These notes report only estimates from a machine-learned model of what the named methods would give, not calculations or measurements. Some random noise has been added.

Within ML-estimated DFT-r2SCAN, the bulk-to-interface segregation energy for a single Cr interstitial at the Si(110) face beneath a layer of PdCu₃ (remark: an idealized interface) comes to -1.9 eV.
Within ML-estimated DFT-r2SCAN, the best-site segregation energy (interface minus semiconductor interior) for Ge occupying one Si site at the buried interface of YGe-covered Si(001) (remark: an idealized interface) comes to about 0.1 eV.
The ML-estimated DFT-r2SCAN value of the segregation energy (negative when the best interface site is more stable than a site inside the semiconductor) for a single vanadium interstitial at the boundary between SiGe(110) and a film of Gd₃Si₅ (remark: an idealized interface) is -2.6 eV.
In this work, the bulk-to-interface transfer energy (dopant energy at the best interface site minus that in the semiconductor) for one F atom in an interstitial position at the interface that Si(001) forms with amorphous Y₀.₈Al₀.₂O₁.₅ (remark: an idealized interface; a learned potential made the glass) at the ML-estimated DFT-r2SCAN level is -2.1 eV.
The short answer is that the ML-estimated DFT-HSE06 trapping energy (energy released when the neutral cluster binds one more neutral interstitial) for the vanadium interstitial added to a complex of one vacancy and one Si on adjoining lattice sites in diamond-cubic Ge (Fd-3m) is 3.83 eV.
For the interstitial trapping energy (energy before capture minus energy after, neutral charge states throughout) for the O_i defect attached to the dopant-decorated vacancy S3V in diamond cubic silicon (Fd-3m), the ML-estimated DFT-HSE06 value is 1.2 eV.
The ML-estimated DFT-HSE06 complex binding energy (neutral defects, positive = bound) for Ga on Ge's site next to interstitial O in zinc-blende SiGe (F-43m, an ordered alloy) is 0.9 eV.
The ML-estimated DFT-r2SCAN value of the relaxed work of separation for a film of Al(001) on polar orthorhombic hafnia-type ZrO₂(100) with an amount of P equivalent to 1/2 ML at the interface (remark: not checked against measurements) is 0.5 J/m^2.
